Surrogate-model predictions

We ran ML-HSE06 on the Li-Li pair (Li_i–Li_i) in c-In2O3 and found that its binding energy (positive if they attract) (Li_i(+1) + Li_i(+1) → Li_i–Li_i(+2)) is -0.2 eV. When the O-Na pair (O_i–Na_C) in 4H-SiC is calculated with ML-predicted HSE06, the binding energy (positive if they attract) (Na_C(0) + O_i(0) → Na_C–O_i(0)) is 2.13 eV. We ran ML-HSE06 on the Mn-Sb pair (Mn_i–Sb_Si) in diamond cubic Si [Fd-3m] and found that its binding energy (positive if they attract) (between neutral defects) is 0.2 eV. We ran ML-HSE06 on F on N's site next to interstitial Be in wurtzite GaN [P63mc] and found that its binding energy (positive if they attract) (F_N(0) + Be_i(+2) + 2 e⁻ → F_N–Be_i(0)) is 1.22 eV. We ran ML-HSE06 on the Cl-Ba pair (Cl_i–Ba_Zr) in monoclinic ZrO2 and found that its binding energy (positive if they attract) (Fermi level at the conduction band's bottom) is 0.37 eV. We ran ML-HSE06 on the Zr-C pair (Zr_Ge–C_Ge) in diamond-cubic Ge [Fd-3m] and found that its binding energy (positive if they attract) (Fermi level at the valence band's top) is 0.63 eV. We ran ML-HSE06 on the Zr-Be pair (Zr_Al–Be_Al) in alpha-Al2O3 [R-3c] and found that its binding energy (positive if they attract) (between neutral defects) is 5.77 eV. When the Li-Mn pair (Li_i–Mn_Hf) in monoclinic HfO2 [P2_1/c] is calculated with ML-HSE06, the binding energy (positive if they attract) (Mn_Hf(-3) + Li_i(+1) → Mn_Hf–Li_i(-2)) is 1.74 eV. When the Na-C pair (Na_Si–C_Si) in α-quartz SiO2 is calculated with ML-HSE06, the binding energy (positive if they attract) (C_Si(+1) + Na_Si(+1) → C_Si–Na_Si(+2)) is 1.44 eV. We ran ML-HSE06 on the In-C pair (In_i–C_P) in zinc-blende InP [F-43m] and found that its binding energy (positive if they attract) (C_P(-1) + In_i(+3) → C_P–In_i(+2)) is 1.29 eV. When the Ti-Ta pair (Ti_Hf–Ta_Hf) in monoclinic hafnium zirconium oxide (HfZrO4) [Pc] (an ordered alloy) is calculated with ML-estimated HSE06, the binding energy (positive if they attract) (Fermi level at the host's own trapped hole's level) is -0.06 eV. We ran estimated HSE06 on interstitial Co next to interstitial F in C [Fd-3m] and found that its binding energy (positive if they attract) (between neutral defects) is 5.6 eV. When Si on S's site next to interstitial Li in 2H-MoS2 [P63/mmc] is calculated with ML-predicted HSE06, the binding energy (positive if they attract) (Si_S(-2) + Li_i(+1) → Si_S–Li_i(-1)) is 1.1 eV. When the Mn-Ag pair (Mn_Ga–Ag_Ga) in beta-Ga2O3 is calculated with surrogate HSE06, the binding energy (positive if they attract) (Ag_Ga(-1) + Mn_Ga(0) → Ag_Ga–Mn_Ga(-1)) is 0.8 eV. We ran ML-HSE06 on the Cr-N pair (Cr_i–N_O) in B4 ZnO and found that its binding energy (positive if they attract) (N_O(-1) + Cr_i(+2) → N_O–Cr_i(+1)) is 1.85 eV. We ran ML-HSE06 on the Ta-Ca pair (Ta_Si–Ca_Si) in zircon-type ZrSiO4 and found that its binding energy (positive if they attract) (Ca_Si(+1) + Ta_Si(+1) → Ca_Si–Ta_Si(+2)) is 0.16 eV. We ran estimated HSE06 on the H-Sn pair (H_i–Sn_Al) in w-AlN and found that its binding energy (positive if they attract) (Fermi level at mid-gap) is 0.21 eV. When Mg on Ti's site next to Mo on Ti's site in rutile TiO2 [P42/mnm] is calculated with ML-estimated HSE06, the binding energy (positive if they attract) (Mg_Ti(-2) + Mo_Ti(+1) → Mg_Ti–Mo_Ti(-1)) is 0.21 eV. When the Si-N pair (Si_La–N_O) in rhombohedral LaAlO3 [R-3c] is calculated with ML-predicted HSE06, the binding energy (positive if they attract) (N_O(+4) + Si_La(+1) → N_O–Si_La(+5)) is 1.35 eV. We ran ML-estimated HSE06 on the K-Y pair (K_i–Y_B) in cubic BN [F-43m] and found that its binding energy (positive if they attract) (Y_B(0) + K_i(+1) + 2 e⁻ → Y_B–K_i(-1)) is 0.82 eV. When the Ni-H pair (Ni_i–H_i) in zinc-blende SiGe [F-43m] (an ordered alloy) is calculated with ML-estimated HSE06, the binding energy (positive if they attract) (H_i(0) + Ni_i(0) → H_i–Ni_i(0)) is 0.74 eV. When O on N's site next to interstitial Fe in Si2N2O [Cmc21] is calculated with surrogate HSE06, the binding energy (positive if they attract) (Fermi level at the valence band's top) is -1.62 eV. We ran ML-estimated HSE06 on the Ta-Na pair (Ta_Cu–Na_Cu) in cubic copper oxide (Cu2O) [Pn-3m] and found that its binding energy (positive if they attract) (Na_Cu(0) + Ta_Cu(+1) → Na_Cu–Ta_Cu(+1)) is 0.23 eV. When the H-H pair (H_i–H_i) in cubic magnesium oxide (MgO) [Fm-3m] is calculated with ML-estimated HSE06, the binding energy (positive if they attract) (H_i(-1) + H_i(+1) → H_i–H_i(0)) is 2.08 eV.